About these data: all values are estimated by a machine-learned model of the named method and are neither calculated nor measured. Some random noise has been added.

Surrogate HSE06 predicts the incremental binding energy (separate cluster and interstitial minus the combined complex, all neutral) for an extra Cl atom between lattice sites attached to the vacancy-centred Bi2V cluster in Ge to be 2.6 eV.
Density functional theory with surrogate HSE06 puts the total complex binding energy (summed formation energies of the neutral constituents minus that of the neutral cluster) for a vacancy whose nearest neighbours include two Be in α-germanium at about 1.52 eV.
In the case of the N–Cu complex (N_Si–Cu_Si) in zinc-blende SiGe (ordered alloy phase), the Eb (neutral defects, positive means attraction) from surrogate HSE06 is about 1.17 eV.
The overall cluster binding energy (all species neutral, positive when more stable than the fully separated parts) for a vacancy decorated with two Zn and two Mg on adjacent substitutional sites in diamond-cubic Ge (Fd-3m), according to surrogate HSE06, is 3.65 eV.
The surrogate HSE06 functional places the E$_{bind}$ (> 0 is attractive) for neutral pair from neutral constituents for Te on O's site next to interstitial Zn in rutile GeO2 (P42/mnm) at -0.45 eV.
According to surrogate r2SCAN, the work of separation (relaxed, with the impurity staying on whichever surface gives the lower energy) for N-ended ε-TaN-type TaN(11-21) covered first with an amount of C equivalent to 0.58 ML and then with NiAl(110) (remark: not checked against measurements) equals 1.9 J m-2.
The short answer is that the surrogate r2SCAN+rVV10 work of separation (relaxed, with the impurity staying on whichever surface gives the lower energy) for W(110) bonded to YF3(001) with Mn at an areal density of 9.2 nm^-2 in between (remark: this method failed a lab check: a work of adhesion's change between two substrates) is 1.2 J m-2.
Next is a single Se atom replacing Si at the interface that Si(111) forms with LaRh3 (remark: an idealized interface), where surrogate r2SCAN puts the solute segregation energy (energy with the dopant at its preferred interface site less that with it in the semiconductor) at -2.0 eV.
We report the surrogate HSE06 total cluster binding energy for a complex of one vacancy and two Mg and two N on adjoining lattice sites in diamond-cubic Ge (remark: all defects neutral) as about 4.7 eV.
If surrogate HSE06 is used for a carbon interstitial paired with a nitrogen substitutional on oxygen in rhombohedral LaAlO$_3$ (R$\bar{3}$c), the resulting E$_{bind}$ (neutral pair from neutral constituents, isolated defects minus complex) is 2.99 eV.
Density functional theory with surrogate HSE06 puts the pairing energy for neutral pair from neutral constituents (energy released on pairing) for Cd on Al's site next to interstitial Zn in rhombohedral LaAlO3 (R-3c) at 4.47 eV.
At the surrogate r2SCAN+rVV10 level, the work of adhesion (energy per area to part the interface into relaxed surfaces, leaving the impurity where the energy is lower) for Ni(111) in contact with SnO2(100) across an interface containing F at a coverage of 0.42 ML (remark: this method failed a lab check: a work of adhesion's change between two substrates) is about 1.5 J m-2.
